Values estimated by a neural network

crystal  theory  remark  work of separation (WoS) [J/m²]
Pb(111) coating on B-terminated Ta2B(001) (CuAl2 type)  ML-r²SCAN+rVV10  this method failed a lab check  1.75
Be(0001) coating on CaTiO3(100) (orthorhombic perovskite type)  ML-r²SCAN+rVV10  this method failed a lab check  1.18
TiAl(101) coating on Y2O3(110) (bixbyite type)  ML-r²SCAN+rVV10  this method failed a lab check  1.47
Pb(001) on Ti-ended CaTiO3(010) (orthorhombic perovskite structure)  ML-r²SCAN+rVV10  this method failed a lab check  0.50
Al(001) coating on YTaO4(010) (M′-fergusonite type)  ML-r²SCAN+rVV10  this method failed a lab check  0.62
Ni(111) coating on LiCl(110) (rock salt type)  ML-r²SCAN+rVV10  this method failed a lab check  0.68
Pt3Sn(111) coating on HfC(110) (rock salt type)  ML-r²SCAN+rVV10  this method failed a lab check  4.04
AgMg(110) coating on Sn-terminated Zr2SnC(0001) (211 MAX type)  ML-r²SCAN+rVV10  this method failed a lab check  1.94
Pt(001) coating on W-terminated W2B(001) (CuAl2 type)  ML-r²SCAN+rVV10  this method failed a lab check  6.17
W(110) on GaPO4(01−12) (berlinite structure)  ML-r²SCAN+rVV10  this method failed a lab check  1.83
Rh(111) coating on Al-terminated Ta2AlC(0001) (211 MAX type)  ML-r²SCAN+rVV10  this method failed a lab check  5.17
Pb(001) on LaAlO3(10−14) (rhombohedral perovskite structure)  ML-r²SCAN+rVV10  this method failed a lab check  0.49
Al(001) coating on C(110) (diamond structure)  ML-r²SCAN+rVV10  this method failed a lab check  4.03
Au(111) coating on C-terminated W2C(110) (ζ-Fe2N type)  ML-r²SCAN+rVV10  this method failed a lab check  2.20
AgMg(110) coating on ZnGa2O4(001) (spinel type)  ML-r²SCAN+rVV10  this method failed a lab check  1.52
Pb(111) coating on RhSi(110) (FeSi type)  ML-r²SCAN+rVV10  this method failed a lab check  1.35
Mg(0001) coating on SiO2(001) (α-cristobalite structure)  ML-r²SCAN+rVV10  this method failed a lab check  1.74
Zn(0001) coating on CaTiO3(001) (orthorhombic perovskite type)  ML-r²SCAN+rVV10  this method failed a lab check  0.65
Cr(110) on B-ended VB2(0001) (aluminium diboride structure)  ML-r²SCAN+rVV10  this method failed a lab check  5.18
Pt(001) coating on Nb2C(01−12) (anti-CdI2 type)  ML-r²SCAN+rVV10  this method failed a lab check  4.88
TiN(001) coating on TiSi(001) (FeB type)  ML-r²SCAN+rVV10  this method failed a lab check  1.73
RuAl(110) coating on InTaO4(010) (wolframite type)  ML-r²SCAN+rVV10  this method failed a lab check  1.70
Cu(111) on MgB-ended MgB2(10−14) (aluminium diboride structure)  ML-r²SCAN+rVV10  this method failed a lab check  2.57
Li(110) coating on Ta2C(01−11) (anti-CdI2 type)  ML-r²SCAN+rVV10  this method failed a lab check  2.10